Approximate values from a learned model for materials that may not exist:

| Formula | Space group | Theory | Remark | Result |
|---|---|---|---|---|
| BeZnGe2As4 | Imm2 | ML-HSE06 with spin-orbit coupling where it matters, averaged at 300 K, over all directions | - | HSE06 mean hole effective mass mh* 0.281 m_0 |
| KMgF₃(110) (cubic perovskite type)–Zn(0001) interface | - | ML-r2SCAN+rVV10 with HSE06 band edges | - | Ec − EF at the interface 3.14 eV |
| cubic La₂Hf₂O₇(110)/trigonal CaMg₂N₂(0001) junction | - | ML-r2SCAN+rVV10 | this method failed a lab check | work of separation 0.94 J m-2 |
| Zr₄BS₃ | Cmmm | ML-DFT-r2SCAN | - | elastic shear modulus 85 GPa |